Machine-learning estimates, not calculations

- C2/m CoGe(001) on P63mc GaN(11-20): ML-r2SCAN+rVV10 (remark: this method failed a lab check: work of separation) W_sep 2.29 J/m²
- cubic CsHgF₃(100) covered by NaCl-type TmN(100): ML-r2SCAN+rVV10 W_sep 2.32 J/m²
- cubic Ar(110) covered by orthorhombic Ge₂ON₂(010): ML-r2SCAN+rVV10 W_sep 0.14 J/m²
- C2/m TaSb2(001) on Fm-3m CoSi2(111): ML-r2SCAN+rVV10 W_sep 2.84 J/m²
- P63/mmc Ti(10-10) on I41/a BaWO4(001): ML-r2SCAN+rVV10 (remark: this method failed a lab check: work of separation) W_sep 1.84 J/m²
- Ti(0001) coating on Fe2P-structured Pd₂Si(10−11): ML-r2SCAN+rVV10 (remark: this method has passed no lab check, and failed one on pairs that react) W_sep 3.99 J/m²
- hexagonal Si₃N₄(0001) covered by trigonal Sm₂O₂S(0001): ML-r2SCAN+rVV10 W_sep 3.24 J/m²
- rhombohedral NaN₃(01-12) covered by D019 Ti₃Al(20-21): ML-r2SCAN+rVV10 (remark: this method failed a lab check: work of separation) W_sep 0.96 J/m²
- Fm-3m TiN(100) on P-1 CaGe2O5(100): ML-r2SCAN+rVV10 (remark: this method failed a lab check: work of separation) W_sep 0.9 J/m²
- P6/mmm HfB2(10-11) on P63mc MgTe(10-10): ML-r2SCAN+rVV10 (remark: this method failed a lab check: work of separation) W_sep 1.16 J/m²
- P63/mmc InSe(0001) on P63/mmc InGaO3(10-10): ML-r2SCAN+rVV10 W_sep 0.31 J/m²
- hexagonal SrIn₂P₂(0001) covered by rhombohedral LaAlO₃(0001): ML-r2SCAN+rVV10 W_sep 1.04 J/m²
- trigonal ZrS₂(0001) covered by hexagonal BaAg₅(0001): ML-r2SCAN+rVV10 (remark: this method failed a lab check: work of separation) W_sep 0.97 J/m²
- Y(0001) coating on Ga₂O₃(0001) (corundum type): ML-r2SCAN+rVV10 (remark: this method failed a lab check: a work of adhesion's change between two substrates) W_sep 3.01 J/m²
- Pm-3m NbIr3(110) on Pnma LaGaO3(001): ML-r2SCAN+rVV10 (remark: this method failed a lab check: work of separation) W_sep 2.46 J/m²
- hexagonal PbI₂(0001) [4H polytype] covered by hexagonal TlInS₂(0001): ML-r2SCAN+rVV10 W_sep 0.18 J/m²
- R3m KNO3(11-20) on Cc Cu2SiS3(010): ML-r2SCAN+rVV10 W_sep 0.48 J/m²
- Mo(110) on N-ended Ta2N(−12−11) (ε-Fe2N structure): ML-r2SCAN+rVV10 (remark: this method has passed no lab check, and failed one on pairs that react) W_sep 4.35 J/m²
- CaF2-type NiSi₂(111) covered by orthorhombic Zr₃AlN(001): ML-r2SCAN+rVV10 W_sep 2.87 J/m²
- Hf(0001) coating on GeO₂(100) (rutile type): ML-r2SCAN+rVV10 (remark: this method failed a lab check: a work of adhesion's change between two substrates) W_sep 5.82 J/m²
- Pt₃Sn(111) coating on ZrO₂(110) (polar orthorhombic hafnia type): ML-r2SCAN+rVV10 (remark: this method failed a lab check: a work of adhesion's change between two substrates) W_sep 1.47 J/m²
- tetragonal AgInS₂(101) covered by tetragonal MgSiAs₂(101): ML-r2SCAN+rVV10 W_sep 1.08 J/m²
- rhombohedral KYS₂(10-14) covered by hexagonal Ho(0001): ML-r2SCAN+rVV10 (remark: this method failed a lab check: work of separation) W_sep 1.01 J/m²
- P4/nmm ZrS(001) on P2/c InNbO4(110): ML-r2SCAN+rVV10 (remark: this method failed a lab check: work of separation) W_sep 1.16 J/m²